Within ML-r2SCAN+rVV10, 1L MoTe$_{2}$ on a NbN(100) electrode is found to have an unrelaxed work of adhesion of 1.15 J/m2.
Within ML-r2SCAN+rVV10, 1L BiOBr on a Ru(0001) electrode is found to have an unrelaxed work of adhesion of 0.60 J/m2.
1L Bi$_{2}$Te$_{3}$ on a Cd(0001) electrode was studied in ML-r2SCAN+rVV10, where its unrelaxed work of adhesion equals 0.47 J/m2.
Within ML-r2SCAN+rVV10, 1L PbI$_{2}$ on a ZrC(100) electrode is found to have an unrelaxed work of adhesion of 0.30 J/m2.
Within ML-r2SCAN+rVV10, 1L MoSe$_{2}$ on a TiS$_{2}$ electrode is found to have an unrelaxed work of adhesion of 0.31 J/m2.
1L Bi$_{2}$Te$_{3}$ on a RhTe$_{2}$ electrode was studied in ML-r2SCAN+rVV10, where its unrelaxed work of adhesion equals 0.32 J/m2.
Within ML-r2SCAN+rVV10, 1L MoSi$_{2}$N$_{4}$ on an Al(100) electrode is found to have an unrelaxed work of adhesion of 0.30 J/m2.
Within ML-r2SCAN+rVV10, 1L SnO on an AuAl$_{2}$(111) electrode is found to have an unrelaxed work of adhesion of 0.81 J/m2.